Estimated by a model fitted to DFT

With estimated r²SCAN+rVV10, we obtain for SnSe(100) [Pnma] covered by LaRh2(111) (remark: this method failed a lab check: work of separation) a separation work of 2.2 J m-2.

Calculations on Y2Ge2O7(001) covered by Na2HgO2(001) with estimated r²SCAN+rVV10 yield a separation work of 0.9 J m-2.

Calculations on Cmcm SrSn(001) on Pm-3m TiRu(100) with estimated r²SCAN+rVV10 yield a separation work of 2.5 J m-2.

Calculations on Fd-3m HfW2(111) on Fm-3m Cu(111) with estimated r²SCAN+rVV10 yield a separation work of 4.2 J m-2.

Calculations on Pm-3m CuAu3(111) on Pcca BiGaO3(010) with estimated r²SCAN+rVV10 (remark: this method failed a lab check: work of separation) yield a separation work of 0.5 J m-2.

With estimated r²SCAN+rVV10, we obtain for δ-NbN(100) covered by Hf(0001) a separation work of 3.9 J m-2.

With estimated r²SCAN+rVV10, we obtain for Cmcm ScSi(010) on I-42m Cu2HgGeS4(110) (remark: this method failed a lab check: work of separation) a separation work of 1.9 J m-2.

With estimated r²SCAN+rVV10, we obtain for P4/mmm MnPt(001) on Pm-3m PaIr3(110) a separation work of 5 J m-2.

With estimated r²SCAN+rVV10, we obtain for FeAs2(101) covered by Ti3AlN(110) (remark: this method failed a lab check: work of separation) a separation work of 3.8 J m-2.

With estimated r²SCAN+rVV10, we obtain for BaNbO3(100) covered by Ni3Se2(10-11) a separation work of 1.4 J m-2.

With estimated r²SCAN+rVV10, we obtain for YGa2(11-20) covered by NdZn(100) a separation work of 2.3 J m-2.

Calculations on I4/mmm Na4OI2(001) on Pmna PdP2O6(010) with estimated r²SCAN+rVV10 yield a separation work of 0.3 J m-2.

Calculations on MoSi2(101) covered by YCu5(0001) with estimated r²SCAN+rVV10 yield a separation work of 3.6 J m-2.

Calculations on I4/mmm ZrH2(101) on I4/mcm AgAuF4(100) with estimated r²SCAN+rVV10 (remark: this method failed a lab check: work of separation) yield a separation work of 4.3 J m-2.

With estimated r²SCAN+rVV10, we obtain for Fd-3m ZrMo2(110) on P4/mmm TiAl(110) a separation work of 3.6 J m-2.

With estimated r²SCAN+rVV10, we obtain for AgScO2(0001) covered by Ca2SnO4(010) a separation work of 2.2 J m-2.

With estimated r²SCAN+rVV10, we obtain for CrO2(110) covered by NiGe(001) a separation work of 1.7 J m-2.

Calculations on LaCrO3(100) covered by BaPd(010) with estimated r²SCAN+rVV10 (remark: this method failed a lab check: work of separation) yield a separation work of 1.1 J m-2.

Calculations on hexagonal MoTe2(0001) covered by ZnCl2(010) with estimated r²SCAN+rVV10 yield a separation work of 0.2 J m-2.

With estimated r²SCAN+rVV10, we obtain for Sb2Te3(0001) covered by Pd(100) (remark: this method failed a lab check: work of separation) a separation work of 1.8 J m-2.

With estimated r²SCAN+rVV10, we obtain for P63/mmc Tc(0001) on Pbcn W2C(101) a separation work of 5 J m-2.

Calculations on TiSi(001) covered by Cr2AlC(0001) with estimated r²SCAN+rVV10 yield a separation work of 4.3 J m-2.

With estimated r²SCAN+rVV10, we obtain for Bi2O2Te(103) covered by Cu2SnTe3(010) (remark: this method failed a lab check: work of separation) a separation work of 0.4 J m-2.

With estimated r²SCAN+rVV10, we obtain for BiTaO4(010) covered by Zr2InN(0001) (remark: this method failed a lab check: work of separation) a separation work of 2.5 J m-2.

Calculations on CoAsS(100) covered by HfW2(100) with estimated r²SCAN+rVV10 (remark: this method failed a lab check: work of separation) yield a separation work of 4.3 J m-2.

Calculations on AlAs(100) covered by Bi2TeO5(100) with estimated r²SCAN+rVV10 yield a separation work of 0.9 J m-2.

Calculations on R-3m KYS2(10-14) on Pnma LaScO3(111) with estimated r²SCAN+rVV10 yield a separation work of 1.1 J m-2.

With estimated r²SCAN+rVV10, we obtain for CuScO2(11-22) covered by NbIr3(110) (remark: this method failed a lab check: work of separation) a separation work of 2.7 J m-2.

Calculations on BaSiF6(10-10) covered by YB4(100) with estimated r²SCAN+rVV10 (remark: this method failed a lab check: work of separation) yield a separation work of 0.6 J m-2.

Calculations on hexagonal NbN(10-11) covered by V2AlC(0001) with estimated r²SCAN+rVV10 yield a separation work of 4.2 J m-2.

With estimated r²SCAN+rVV10, we obtain for Sb2Se3(100) covered by Co2FeSi(100) (remark: this method failed a lab check: work of separation) a separation work of 1.7 J m-2.

With estimated r²SCAN+rVV10, we obtain for RbSmO2(10-14) covered by NbAs(103) (remark: this method failed a lab check: work of separation) a separation work of 0.9 J m-2.